These calculated values have been blurred a little, so none is exact.

The approximate HSE06 value of the 3D migration energy barrier E_m for silver interstitial migration in rhombohedral AlLaO3 (R-3c, rhombohedral, 1+ charge state) is 1.23 eV.
Note on amorphous HfO2 with a Mo3Ga overlayer (remark: a learned potential made the glass): unrelaxed interfacial separation energy per unit area with approximate r2SCAN is 1.87 J m⁻².
[approximate r²SCAN with HSE06 band edges] The n-type Schottky barrier for GdSi2 on GaN(10-10) (remark: this method failed its lab check; 4f levels left out) is 1.3 eV.
Applied to substitutional Al on the Ga or In site at the In0.5Ga0.5P/GaAs(001) heterointerface (1.56×10¹⁴ per cm²), approximate HSE06 gives the band offset shift (In0.5Ga0.5P − GaAs) as about -0.02 eV.
When In in a void of the film (site 1, with 2 Ti and 8 Si as neighbours) at a contact of amorphous Ti0.50Si0.50 on Si, sample 1 is treated with approximate HSE06+SOC, the E_seg relative to the bulk is -1.3 eV.
With exchange and correlation described by approximate r²SCAN+rVV10 with HSE06 band edges, the barrier height for electrons going from PtSe2 to GaS for the 2D heterostructure GaS/PtSe2 is about 0.61 eV.
The approximate HSE06 metastable (+1/0) donor level below the conduction band for a complex of the hydrogen interstitial and a tantalum dopant on a hafnium site in HfO4Zr (Pc, monoclinic, an ordered alloy) is about 3.00 eV.
Estimated migration barrier E_m in the [0 0 1] direction for nitrogen interstitial migration in orthorhombic F3Y (Pnma, orthorhombic, 3- charge state) (remark: r2SCAN's barrier changed by +0.31 eV from the smaller supercell to the larger, so it may not be converged in the cell's size) (approximate r2SCAN): 1.77 eV.
For a system consisting of the 2D heterostructure YOI/MgBr2, the approximate r²SCAN+rVV10 with HSE06 band edges barrier height for electrons going from MgBr2 to YOI is about -0.28 eV.
Property: E_b (Al_Zr^× + Mg_Zr^• ⇌ (Al_Zr–Mg_Zr)^•, energy cost of separating the pair); system: a complex of a magnesium dopant on a zirconium site and an aluminum dopant on a zirconium site in baddeleyite (O2Zr) (remark: the host may rearrange around Al_Zr–Mg_Zr(+1); the host may rearrange around Mg_Zr(+1)); approximate HSE06 value: about 1.2 eV.
For reference, the approximate HSE06 migration barrier E_m in the [0 0 1] direction for copper interstitial migration in zircon-type O4SiZr (I4_1/amd, tetragonal, 2+ charge state, unpaired electrons: 1) is 0.55 eV.
If you need the ΔG_seg at grain boundaries for O in Pt at 700 K, approximate r2SCAN gives about -0.68 eV.
Using approximate HSE06, we find that the E_b (neutral pair from neutral constituents, energy cost of separating the pair) for a complex of the hydrogen interstitial and a selenium dopant on an arsenic site in AsGa is 2.09 eV.
